Properties predicted by machine learning for real and hypothetical materials:

melt-quenched amorphous Ge33.2La3.3O47.6N15.9 by ML-HSE06 (remark: a learned potential made the glass) => predicted band gap including tail states 3.7 eV
tetragonal GeO2(100) on orthorhombic Ag2GeS3(100) by ML-r2SCAN+rVV10 (remark: this method failed a lab check) => interface separation energy 0.3 J m-2
(0001) Al8PdSi3Th2 surface in P-3m1 by ML-r2SCAN => specific surface energy 1.0 J m-2
Dy2HfO5 in Cmcm, 300 K by ML-r2SCAN => isotopically pure lattice thermal conductivity 10 W/m-K